Estimates, from a fitted model

Columns: ML-estimated thermal conductivity [W m⁻¹ K⁻¹]; ML-estimated fusion temperature [kelvins]; ML-estimated bulk modulus B [GPa]; ML-estimated Debye characteristic temperature [K]
Nd2Ge2O7: 2.21 1739 133 435
Bi2Te2.5S0.5: 1.02 863 37.4 164
Gd7Te2Pt2: 2.59 1704 62 181
Sb0.8Nb1.2As4O15: 3.80 1135 44.4 389
HfIrAs: 5.1 2221 200 282
Yb3NbO7: 1.59 2368 154 417
Zn0.1Hg0.9Te: 0.94 912 44.1 141
Cs2NbIBr6: 0.397 846 10.4 110